Output of a DFT surrogate for materials that may not exist (not simulated directly).

When the (100) surface of triclinic CuHgF3 (space group P-1) (from the bulk band edges) is calculated with ML-r2SCAN+U+rVV10, the VBM depth below vacuum is 6.20 eV.
When the (110) surface of Ga4GeO8 (space group C2/m) (from the bulk band edges) is calculated with ML-DFT (r2SCAN), the VBM depth below vacuum is 7.59 eV.
We ran ML-hybrid DFT (HSE06) on the (102) surface of matlockite-type barium hydride chloride (from the bulk band edges) and found that its VBM depth below vacuum is 5.66 eV.
We ran ML-hybrid DFT (HSE06) on the (213) surface of tetragonal Ce2Zr2WO10 (space group I4mm) (from the bulk band edges) and found that its VBM depth below vacuum is 4.93 eV.
When the (13-1) surface of triclinic BaSi7P10 (space group P1) (from the bulk band edges) is calculated with ML-hybrid DFT (HSE06), the VBM depth below vacuum is 5.51 eV.
When the (011) surface of triclinic C15H19NO2S (space group P-1) (from the bulk band edges) is calculated with ML-DFT (r2SCAN), the VBM depth below vacuum is 5.41 eV.
We ran ML-hybrid DFT (HSE06) on the (100) surface of orthorhombic barium fluorochloride (space group Pnma) (from the bulk band edges) and found that its VBM depth below vacuum is 8.34 eV.
We ran ML-hybrid DFT (HSE06) on the (104) surface of tetragonal rubidium niobate (space group P4mm) (from the bulk band edges) and found that its VBM depth below vacuum is 7.02 eV.
When the (111) surface of triclinic CrTi23O48 (space group P1) (from the bulk band edges) is calculated with ML-DFT (r2SCAN), the VBM depth below vacuum is 6.64 eV.
When the (01-13) surface of trigonal CaHf7SiO17 (space group P-3m1) (from the bulk band edges) is calculated with ML-DFT (r2SCAN), the VBM depth below vacuum is 6.89 eV.
When the (311) surface of BaMoN3 (space group C2/m) (from the bulk band edges) is calculated with ML-DFT (r2SCAN), the VBM depth below vacuum is 4.15 eV.
We ran ML-hybrid DFT (HSE06) on the (001) surface of tetragonal potassium lanthanum fluoride (space group I41/amd) (from the bulk band edges) and found that its VBM depth below vacuum is 8.37 eV.
When the (110) surface of tetragonal Al2Te3Se3 (space group I4/m) (from the bulk band edges) is calculated with ML-hybrid DFT (HSE06), the VBM depth below vacuum is 5.54 eV.
When the (010) surface of orthorhombic Zn2VO4F (space group Pmn21) (from the bulk band edges) is calculated with ML-hybrid DFT (HSE06), the VBM depth below vacuum is 8.79 eV.
When the (010) surface of orthorhombic RaO3 (space group Aea2) (from the bulk band edges) is calculated with ML-hybrid DFT (HSE06), the VBM depth below vacuum is 5.39 eV.
We ran ML-hybrid DFT (HSE06) on the (110) surface of orthorhombic Zn2PbO4 (space group Imma) (from the bulk band edges) and found that its VBM depth below vacuum is 6.84 eV.